A fitted model's guesses for known or invented materials:

Calculations on the (100) surface of CuAlBr4 in Pna21 with ML-r²SCAN+rVV10 yield a surface energy of 0.20 J/m². With ML-DFT (r2SCAN), we obtain for the (111) surface of ZrNi4Hg in F-43m a surface energy of 1.92 J/m².